Machine-learning estimates for possibly hypothetical materials

ML-r2SCAN+rVV10 run on Fm-3m Ir(100) on Pnma LaYO3(001) (remark: this method failed a lab check) finished: work of separation per unit area = 2.33 J/m^2
ML-r2SCAN+rVV10 run on P42/mnm MgF2(110) on Pm-3m BaSnO3(110) (remark: this method failed a lab check) finished: work of separation per unit area = 1.39 J/m^2
ML-r2SCAN+rVV10 run on gallium arsenide (110)/SrN6(113) stack (remark: this method failed a lab check) finished: work of separation per unit area = 0.57 J/m^2
ML-r2SCAN+rVV10 run on titanium(0001)/iron(110) stack, coincidence cell 2 (remark: this method failed a lab check) finished: work of separation per unit area = 5.16 J/m^2
ML-r2SCAN+rVV10 run on Fm-3m MgO(100) on P63mc CdBr2(0001) [4H polytype], fit 2 (remark: this method failed a lab check) finished: work of separation per unit area = 0.26 J/m^2
ML-r2SCAN+rVV10 run on Fd-3m LaMg2(100) on Cmce Bi2TeO6(111) (remark: this method failed a lab check) finished: work of separation per unit area = 4.40 J/m^2
ML-r2SCAN+rVV10 run on tantalum(110)/lanthanum copper oxyselenide (101) stack (remark: this method failed a lab check) finished: work of separation per unit area = 2.08 J/m^2
ML-r2SCAN+rVV10 run on potassium zinc fluoride (110)/Bi2TeO6(010) stack, coincidence cell 2 (remark: this method failed a lab check) finished: work of separation per unit area = 1.39 J/m^2
ML-r2SCAN+rVV10 run on disilicon dinitride oxide (110)/tantalum dioxide (110) stack (remark: this method failed a lab check) finished: work of separation per unit area = 1.89 J/m^2
ML-r2SCAN+rVV10 run on titanium monoselenide (10-10)/GST124(0001) stack (remark: this method failed a lab check) finished: work of separation per unit area = 0.36 J/m^2
ML-r2SCAN+rVV10 run on LaGa2(0001)/strontium titanate (100) stack (remark: this method failed a lab check) finished: work of separation per unit area = 2.50 J/m^2
ML-r2SCAN+rVV10 run on platinum(100)/InGaSb2(100) [zincblende (110)] stack (remark: this method failed a lab check) finished: work of separation per unit area = 3.04 J/m^2
ML-r2SCAN+rVV10 run on cubic strontium zirconate (100)/NbBO4(110) stack (remark: this method failed a lab check) finished: work of separation per unit area = 1.21 J/m^2
ML-r2SCAN+rVV10 run on bismuth oxysulfide (021)/HgCdTe2(100) [zincblende (110)] stack, coincidence cell 4 (remark: this method failed a lab check) finished: work of separation per unit area = 0.37 J/m^2
ML-r2SCAN+rVV10 run on I-43m Ca4Al6O13(100) on I4mm Pb2ZrTiO6(110) [perovskite (100)] (remark: this method failed a lab check) finished: work of separation per unit area = 1.65 J/m^2
ML-r2SCAN+rVV10 run on scandium vanadate (100)/cuprous oxide (110) stack (remark: this method failed a lab check) finished: work of separation per unit area = 0.92 J/m^2
ML-r2SCAN+rVV10 run on trigonal silicon nitride (10-10)/magnesium diboride (10-11) stack (remark: this method failed a lab check) finished: work of separation per unit area = 2.87 J/m^2
ML-r2SCAN+rVV10 run on lithium bromide (100)/titanium dioxide (100) (P42/mnm) stack (remark: this method failed a lab check) finished: work of separation per unit area = 0.38 J/m^2
ML-r2SCAN+rVV10 run on vanadium aluminum carbide (0001)/magnesium silicon arsenide (100) stack (remark: this method failed a lab check) finished: work of separation per unit area = 3.17 J/m^2
ML-r2SCAN+rVV10 run on tantalum disilicide (10-11)/silica(110) (I-42d) stack (remark: this method failed a lab check) finished: work of separation per unit area = 1.73 J/m^2
ML-r2SCAN+rVV10 run on magnesium sulfide (100)/xenon(110) stack (remark: this method failed a lab check) finished: work of separation per unit area = 0.14 J/m^2
ML-r2SCAN+rVV10 run on Cu2CdGeTe4(001)/Ba2ZnN2(001) stack, coincidence cell 2 (remark: this method failed a lab check) finished: work of separation per unit area = 0.95 J/m^2
ML-r2SCAN+rVV10 run on copper(111)/boron phosphide (110) stack (remark: this method failed a lab check) finished: work of separation per unit area = 2.38 J/m^2
ML-r2SCAN+rVV10 run on Fm-3m PbTe(110) on Fm-3m NbC(100) (remark: this method failed a lab check) finished: work of separation per unit area = 0.75 J/m^2